Q: What does ML-r²SCAN give for Ir on N-terminated diamond (111)?
A: The interface energy is 5.07 J/m².